Surrogate-model predictions

According to ML-estimated HSE06, a carbon–titanium defect pair (C(i)–Ti(Si)) in 4H-carborundum has a binding energy (positive if they attract) (Fermi level at the valence band's top) of 0.91 eV.

At the ML-HSE06 level, a carbon–beryllium defect pair (CO–BeHf) in monoclinic hafnium(IV) oxide shows a binding energy (positive if they attract) (Be_Hf(-2) + C_O(+6) → Be_Hf–C_O(+4)) of 5.16 eV.